Values estimated by a neural network for real and hypothetical materials (not simulated directly):

When Ta₃V₂Ga₁₅ (P4/mmm, tetragonal) is calculated with ML-DFT-r2SCAN, the E_form (SOC) is -0.2 eV per atom.